Formula, Symmetry, Functional, ΔEf [eV atom⁻¹]
La4As2PS, P2/m, ML-r²SCAN+rVV10, -2.03